Machine-learning estimates, not calculations

HfZrO4 (hafnium zirconate) [Pc], complex of a Re-for-Hf substitution and an interstitial Cr atom, ordered alloy structure
functional: ML-HSE06
remark: shallow levels aren't counted
(4+/5+) level's depth below the conduction band minimum: 3.49 eV

3C-carborundum [F-43m], complex of a Cl-for-C substitution and a missing C atom
functional: ML-HSE06
remark: shallow levels aren't counted
(+/2+) level's depth below the conduction band minimum: 0.78 eV

m-zirconium oxide, complex of a Re-for-Zr substitution and a Ti-for-Zr substitution
functional: ML-HSE06
remark: shallow levels aren't counted
(0/+) level's depth below the conduction band minimum: 1.68 eV

monoclinic gallia, complex of a B-for-Ga substitution and a Cl-for-O substitution
functional: ML-estimated HSE06
remark: shallow levels aren't counted
(+/2+) level's depth below the conduction band minimum: 4.05 eV

InP (indium(III) phosphide), complex of a Ga-for-In substitution and a missing P atom
functional: ML-predicted HSE06
remark: shallow levels aren't counted
(−/+) level's depth below the conduction band minimum: 0.16 eV

wurtzite GaN [P63mc], Mn on Ga's site next to interstitial Cr
functional: ML-predicted HSE06
remark: shallow levels aren't counted
(0/+) level's depth below the conduction band minimum: 1.12 eV

zircon-type hafnium orthosilicate, complex of a Cd-for-Si substitution and a Ni-for-Si substitution
functional: ML-estimated HSE06
remark: shallow levels aren't counted
(3−/2−) level's depth below the conduction band minimum: 4.43 eV

diamond (carbon), complex of a substitutional S dopant and an interstitial Be atom
functional: ML-estimated HSE06
remark: shallow levels aren't counted
(+/2+) level's depth below the conduction band minimum: 3.06 eV

zinc-blende GaP [F-43m], In on Ga's site next to a vacancy of P
functional: ML-predicted HSE06
remark: shallow levels aren't counted
(3−/2−) level's depth below the conduction band minimum: 0.12 eV

2H-molybdenum(IV) sulfide [P63/mmc], complex of a Cu-for-Mo substitution and an interstitial Mn atom
functional: surrogate HSE06
remark: shallow levels aren't counted
(0/+) level's depth below the conduction band minimum: 1.41 eV

AlN (aluminium nitride), complex of a Mg-for-Al substitution and a Si-for-N substitution
functional: ML-predicted HSE06
remark: shallow levels aren't counted
(3+/4+) level's depth below the conduction band minimum: 4.67 eV

m-hafnium dioxide, complex of an Ag-for-Hf substitution and an Y-for-Hf substitution
functional: surrogate HSE06
remark: shallow levels aren't counted
(−/0) level's depth below the conduction band minimum: 4.86 eV

beta-trisilicon tetranitride [P63/m], complex of a missing N atom and an interstitial Mn atom
functional: surrogate HSE06
remark: shallow levels aren't counted
(2−/−) level's depth below the conduction band minimum: 0.96 eV

cubic Y2O3 [Ia-3], Si on Y's site next to interstitial Li
functional: surrogate HSE06
remark: shallow levels aren't counted
(0/2+) level's depth below the conduction band minimum: 1.28 eV

low quartz (silicon dioxide), complex of a Ca-for-Si substitution and a F-for-O substitution
functional: ML-HSE06
remark: shallow levels aren't counted
(−/0) level's depth below the conduction band minimum: 5.69 eV

bixbyite indium sesquioxide, complex of an interstitial Cr atom and interstitial O
functional: estimated HSE06
remark: shallow levels aren't counted
(0/+) level's depth below the conduction band minimum: 0.24 eV